Estimates, from a fitted model

ML-estimated lattice constant a [ångströms]
rhombohedral RbEuSe$_2$ (R$\bar{3}$m, No. 166) | 4.343
cubic Zr$_5$NiRu$_4$ (Pm$\bar{3}$m, No. 221) | 3.416
tetragonal Li$_{0.98}$Ni$_{0.98}$S (P4$_3$2$_1$2, No. 96) | 4.090
DyZnGaS4 (I4/mmm) | 7.33
cubic VSbO (P2$_1$3, No. 198) | 5.320
tetragonal Tm$_{0.75}$Hf$_{0.25}$CuGeAs (P4/nmm, No. 129) | 4.175
cubic K$_2$NaEuCl$_6$ (Fm$\bar{3}$m, No. 225) | 10.74
tetragonal Pt(GaNi)$_2$ (P4/mbm, No. 127) | 5.668
trigonal FeSn$_2$Au (P$\bar{3}$m1, No. 164) | 4.214
rhombohedral In$_2$SnTe$_4$ (R$\bar{3}$m, No. 166) | 5.641
hexagonal Sb$_{0.9}$Nb$_{0.1}$Fe$_2$ (P6$_3$/mmc, No. 194) | 5.124
rhombohedral LaBeAlO$_4$ (R$\bar{3}$m, No. 166) | 4.585
cubic Zr$_3$AlGe (Pm$\bar{3}$m, No. 221) | 5.799
tetragonal EuPd$_2$Se$_2$ (I4/mmm, No. 139) | 4.754
Y3MnCd5 (R-3) | 9.73
hexagonal WFe$_{1.99}$Mn$_{0.01}$ (P6$_3$/mmc, No. 194) | 4.809
tetragonal Zn$_2$Ag$_2$O$_3$ (I4$_1$/amd, No. 141) | 5.629
Ce3GaO (Pm-3m) | 4.869
rhombohedral La$_2$TeBr$_2$ (R$\bar{3}$m, No. 166) | 4.381
hexagonal Ti$_5$Sn$_3$B (P6$_3$/mcm, No. 193) | 8.29
tetragonal Ce$_{0.97}$Gd$_{0.03}$Ni$_2$Ge$_2$ (I4/mmm, No. 139) | 4.171
cubic C(TeO$_4$)$_2$ (P2$_1$3, No. 198) | 6.92
cubic BrLi$_6$O$_5$Sb (F$\bar{4}$3m, No. 216) | 8.12
CeMn6Ge6 (P6/mmm) | 5.233
rhombohedral Tb$_4$S$_{12}$Sn$_3$ (R3c, No. 161) | 8.61
cubic Ba$_{0.861}$Eu$_{0.14}$CuO$_{2.87}$ (Pm$\bar{3}$m, No. 221) | 5.478
cubic Li$_2$NiPb (F$\bar{4}$3m, No. 216) | 6.31
cubic Ca$_{2.99}$Mg$_{0.01}$Co$_{1.9}$B$_{0.1}$Zr$_3$O$_{12}$ (Ia$\bar{3}$d, No. 230) | 11.61
cubic Nd$_2$Mn$_2$O$_7$ (Fd$\bar{3}$m, No. 227) | 9.52
tetragonal CeGaSi$_{0.8}$Ge$_{0.2}$ (I4$_1$md, No. 109) | 4.267
trigonal Ba$_3$Ta$_2$Cd$_{0.9}$Ni$_{0.1}$O$_9$ (P$\bar{3}$m1, No. 164) | 5.815
hexagonal ScH$_3$CN$_3$ (P6$_3$/m, No. 176) | 5.789